Task: estimate the ML-r2SCAN meta-GGA result for a dilute Mn impurity in Hf in Im3̄m, No. 229.
Answer: solution energy referenced to the solute's elemental chemical potential 0.3 eV

Q: What does ML-r2SCAN meta-GGA give for a dilute Ga impurity in Ti in P6₃/mmc, No. 194?
A: The solution energy referenced to the solute's elemental chemical potential is -1.1 eV.

Task: estimate the ML-r2SCAN meta-GGA result for a dilute P impurity in Ta in Im3̄m, No. 229.
Answer: solution energy referenced to the solute's elemental chemical potential -0.7 eV

Q: What does ML-r2SCAN meta-GGA give for a dilute Mn solute in Zr in P6/mmm?
A: The solution energy referenced to the solute's elemental chemical potential is 0.4 eV.

Task: estimate the ML-r²SCAN+rVV10 result for a dilute Mn impurity in Sb in R3̄m, No. 166.
Answer: solution energy referenced to the solute's elemental chemical potential 0.6 eV

Q: What does ML-r²SCAN+rVV10 give for a dilute Zn solute in Pt in R-3m?
A: The solution energy referenced to the solute's elemental chemical potential is -1.4 eV.

Q: What does ML-r2SCAN meta-GGA give for a dilute Ni impurity in β-W?
A: The solution energy referenced to the solute's elemental chemical potential is 0.7 eV.

Task: estimate the ML-r2SCAN meta-GGA result for a dilute Sc impurity in Sn in I4₁/amd, No. 141.
Answer: solution energy referenced to the solute's elemental chemical potential -0.6 eV

Q: What does ML-r2SCAN meta-GGA give for a dilute Fe solute in V in P63/mmc?
A: The solution energy referenced to the solute's elemental chemical potential is 0.0 eV.

Q: What does ML-r²SCAN+rVV10 give for a dilute Pd impurity in Bi in R3̄m, No. 166?
A: The solution energy referenced to the solute's elemental chemical potential is 0.7 eV.

Q: What does ML-r2SCAN meta-GGA give for a dilute Ca impurity in Rh?
A: The solution energy referenced to the solute's elemental chemical potential is 0.5 eV.

Task: estimate the ML-r2SCAN meta-GGA result for a dilute Sb impurity in Pd.
Answer: solution energy referenced to the solute's elemental chemical potential -1.7 eV

Task: estimate the ML-r2SCAN meta-GGA result for a dilute Ag impurity in body-centered tetragonal In.
Answer: solution energy referenced to the solute's elemental chemical potential 0.3 eV

Task: estimate the ML-r2SCAN meta-GGA result for a dilute Mn impurity in Mg in Im3̄m, No. 229.
Answer: solution energy referenced to the solute's elemental chemical potential 0.4 eV